* B4 O14 Sr1 W2 Zn1 (space group Pc), 300 K: ML-r2SCAN meta-GGA median vg (heat carriers) 2.42 km s⁻¹
* Er3 S6 Y1 (space group Pnnm), 300 K: ML-r2SCAN meta-GGA median vg (heat carriers) 2.32 km s⁻¹
* Sr3Ag2La2O5Se2 (space group I4/mmm), at 300 K: ML-r2SCAN meta-GGA median vg (heat carriers) 2.18 km s⁻¹
* Ge8 N4 Sr9 (space group P3), 300 K: ML-r2SCAN+rVV10 median vg (heat carriers) 2.29 km s⁻¹
* Bi2 Mg1 O6 Pt1 (space group P21/c), 300 K: ML-r2SCAN meta-GGA median vg (heat carriers) 2.24 km s⁻¹
* Y3(BO3)Se3 (space group P-1), at 300 K: ML-r2SCAN meta-GGA median vg (heat carriers) 2.45 km s⁻¹
* Al1 Ca2 La1 S5 (space group Cmc21), 300 K: ML-r2SCAN+rVV10 median vg (heat carriers) 2.27 km s⁻¹
* half-Heusler TiPdGe, 300 K: ML-r2SCAN meta-GGA median vg (heat carriers) 2.78 km s⁻¹
* Ba1 Mo2 O7 (space group P21/c), 300 K: ML-r2SCAN meta-GGA median vg (heat carriers) 1.64 km s⁻¹
* Sr7NiPd2O12 (space group R32), at 300 K: ML-r2SCAN meta-GGA median vg (heat carriers) 3.07 km s⁻¹
* Fe1 Li2 Mg1 O4 (space group P3), 300 K: ML-r2SCAN+U median vg (heat carriers) 4.37 km s⁻¹
* Cu4 Hf1 Se4 (space group I-42m), 300 K: ML-r2SCAN meta-GGA median vg (heat carriers) 2.00 km s⁻¹